Surrogate-model predictions

With surrogate HSE06, we obtain for P at a site normally held by Al and a vacant O site side by side in sapphire (Al2O3) a fixed-charge binding energy for P_Al(+2) + v_O(0) → P_Al–v_O(+2) of 1.31 eV.
With ML-HSE06, we obtain for the nearest-neighbour pair of N at an interstitial site and In at a site normally held by Ge in quartz-type GeO2 (remark: shallow levels aren't counted) a (-1/-2) level measured from the valence band maximum of 4.53 eV.
Calculations on Ca on Si's site next to interstitial F in alpha-quartz SiO2 with ML-estimated HSE06 yield a defect-pair binding energy for Ca_Si(+1) + F_i(+1) → Ca_Si–F_i(+2) of 1.56 eV.
Calculations on the Ca_Y-C_i complex in bixbyite Y2O3 with ML-predicted HSE06 (remark: shallow levels aren't counted) yield a CBM-referenced depth of ε(-2/-3) of 1.39 eV.
Calculations on Ta at a site normally held by Ga in the first coordination shell of interstitial N in hexagonal GaN with ML-predicted HSE06 (remark: shallow levels aren't counted) yield a thermodynamic 0/-1 level above the valence band of 3.15 eV.
Calculations on the Ti_Ga-W_Ga pair in β-Ga2O3 with surrogate HSE06 yield a binding energy of the pair in charge state 0 of 0.02 eV.
Calculations on Al on the Hf site paired with a Br atom occupying an O site in hafnon, HfSiO4 with estimated HSE06 yield a binding energy (positive if they attract) (between neutral defects) of 6.79 eV.
Calculations on interstitial Ti with charge +4 in AlN (wurtzite) with estimated r2SCAN yield a rate-limiting migration barrier of 2.09 eV.
Calculations on S on O's site next to S on O's site in bixbyite In2O3 with ML-HSE06 (remark: shallow levels aren't counted) yield a transition level for +2/0 relative to the VBM of 1.95 eV.
With ML-estimated HSE06, we obtain for the nearest-neighbour configuration of Mg at a site normally held by Zr and In on the Zr sublattice in monoclinic ZrO2 a reaction energy gain for In_Zr(-1) + Mg_Zr(0) → In_Zr–Mg_Zr(-1) of 0.47 eV.
Calculations on F occupying one N site paired with one C atom in an interstitial position at nearest-neighbour distance in zinc-blende BN with surrogate HSE06 yield a binding energy of the 0 complex of 5.05 eV.
With ML-estimated HSE06, we obtain for the -2 state of the Sn_Si–V_Si complex in SiC (3C) a migration barrier of 3.79 eV.